Properties predicted by machine learning for possibly hypothetical materials (not first-principles results)

With ML-r2SCAN, we obtain for the (0001) surface of Ba3FeTa2O9 in P-3m1 (from the bulk band edges) an ionisation energy of 2.80 eV.
Calculations on ZnY2O3F2(010) in Cccm, No. 66 (from the bulk band edges) with ML-HSE06 yield an ionisation energy of 7.73 eV.